# ML estimates for possibly hypothetical materials

Calculations on orthorhombic CsK2RbLi2I6 (space group #62) with ML-r²SCAN shifted to the HSE06 gap + spin-orbit coupling yield an E$_{onset}$ (direct absorption, α = 1/μm) of 4.70 eV.
Calculations on ZnBiO$_{2}$I (space group P2$_{1}$/m) with ML-r²SCAN+rVV10 shifted to the HSE06 gap yield an E$_{onset}$ (direct absorption, α = 1/μm) of 3.78 eV.
Calculations on NbNaBaSe$_{2}$O$_{8}$ (space group P2$_{1}$/m) with ML-r²SCAN shifted to the HSE06 gap yield an E$_{onset}$ (direct absorption, α = 1/μm) of 4.52 eV.
With ML-r²SCAN+rVV10 shifted to the HSE06 gap, we obtain for Ga$_{3}$IO$_{8}$ (space group P$\bar{4}$2$_{1}$m) an E$_{onset}$ (direct absorption, α = 1/μm) of 3.16 eV.